Values estimated by a neural network for possibly hypothetical materials (not simulated directly).

Task: estimate the ML-r2SCAN meta-GGA result for I1 O12 Sb1 Te2 [P-1].
Answer: static dielectric constant 13.8

Task: estimate the ML-r2SCAN meta-GGA result for the (100) surface plane of Ca2 O8 Pa1 Pu1 [Cmmm].
Answer: E$_{surf}$ 0.66 J m⁻²

Task: estimate the ML-HSE06 hybrid DFT result for an In vacancy in In1 O2 Rb1 [I-42d] (remark: further charges may be stable).
Answer: ε(+1/0) − E$_v$ 1.34 eV

Q: What does ML-r2SCAN meta-GGA give for the (001) surface of ScFeAl5 [P4/mmm]?
A: The E$_{surf}$ is 1.51 J m⁻².